Q: What does ML-r2SCAN give for OHf3Cu4 (space group Pmmm)?
A: The rms Fermi velocity is 3.67 ×10⁵ m/s.

Task: estimate the ML-r2SCAN+rVV10 result for AgGa₄ (space group P4/nbm).
Answer: rms Fermi velocity 11.0 ×10⁵ m/s

Task: estimate the ML-r2SCAN result for Y₂Ru₃Al (space group P6₃/mmc).
Answer: rms Fermi velocity 3.66 ×10⁵ m/s

Task: estimate the ML-r2SCAN result for Ca2Pt2In (space group C2/c).
Answer: rms Fermi velocity 5.02 ×10⁵ m/s

Task: estimate the ML-r2SCAN result for NiHf₄Te₃ (space group P4/nmm).
Answer: rms Fermi velocity 3.54 ×10⁵ m/s

Q: What does ML-r2SCAN give for PrYMn₄GaGe₃ (space group P4̄m2)?
A: The rms Fermi velocity is 2.30 ×10⁵ m/s.

Q: What does ML-r2SCAN+rVV10 give for AgSnSe4 (space group C2/m)?
A: The rms Fermi velocity is 4.90 ×10⁵ m/s.

Task: estimate the ML-r2SCAN+rVV10 result for Ti₅Sb (space group P6/mmm).
Answer: rms Fermi velocity 2.44 ×10⁵ m/s

Q: What does ML-r2SCAN give for CuGe3P4 (space group Pmn21)?
A: The rms Fermi velocity is 8.5 ×10⁵ m/s.

Q: What does ML-r2SCAN give for PtMg₂ (space group R3̄m)?
A: The rms Fermi velocity is 8.9 ×10⁵ m/s.

Task: estimate the ML-r2SCAN result for Ni₄Au (space group Immm).
Answer: rms Fermi velocity 3.69 ×10⁵ m/s

Q: What does ML-r2SCAN give for Zr₂LaGe (space group Pmc2₁)?
A: The rms Fermi velocity is 2.00 ×10⁵ m/s.

Q: What does ML-r2SCAN give for YS₅Ag₄ (space group P4/mmm)?
A: The rms Fermi velocity is 4.36 ×10⁵ m/s.

Q: What does ML-r2SCAN+rVV10 give for ZrGaBi (space group I4/mmm)?
A: The rms Fermi velocity is 6.52 ×10⁵ m/s.

Q: What does ML-r2SCAN give for Rb₄Nb₉O₁₆ (space group C2/m)?
A: The rms Fermi velocity is 2.58 ×10⁵ m/s.

Q: What does ML-r2SCAN give for TiRh₅In₄ (space group P4/mmm)?
A: The rms Fermi velocity is 4.06 ×10⁵ m/s.

Q: What does ML-r2SCAN give for IrAg₅Mn₆ (space group P2/m)?
A: The rms Fermi velocity is 4.14 ×10⁵ m/s.

Q: What does ML-r2SCAN give for EuPdSn (space group Pnma)?
A: The rms Fermi velocity is 2.84 ×10⁵ m/s.

Q: What does ML-r2SCAN give for RbW4O12 (space group Im-3m)?
A: The rms Fermi velocity is 6.64 ×10⁵ m/s.

Task: estimate the ML-r2SCAN result for InPtAuGa2 (space group Imm2).
Answer: rms Fermi velocity 9.6 ×10⁵ m/s

Task: estimate the ML-r2SCAN result for Sc₂RhCuGa₄ (space group Amm2).
Answer: rms Fermi velocity 4.93 ×10⁵ m/s

Q: What does ML-r2SCAN give for Pd₃Ag₄Cu₄ (space group Immm)?
A: The rms Fermi velocity is 9.2 ×10⁵ m/s.

Q: What does ML-r2SCAN give for Sc3IrPd2 (space group P4/mmm)?
A: The rms Fermi velocity is 6.27 ×10⁵ m/s.

Task: estimate the ML-r2SCAN result for Mg7NbGa4Pt3 (space group I4/mmm).
Answer: rms Fermi velocity 5.91 ×10⁵ m/s